Surrogate-model predictions

We ran estimated HSE06 on In migration by the vacancy mechanism in SiC in F-43m (3C, on Si's site, paired with a vacancy of Si, charge -1) and found that its migration barrier is 5.17 eV.
We ran ML-estimated r²SCAN on the I–vacancy pair moving on the O sublattice in θ-aluminium oxide (+3 charge state) and found that its migration barrier is 2.73 eV.
When the Be–vacancy pair moving on the Hf sublattice in polar orthorhombic hafnium dioxide (-6 charge state) is calculated with estimated HSE06, the migration barrier is 2.06 eV.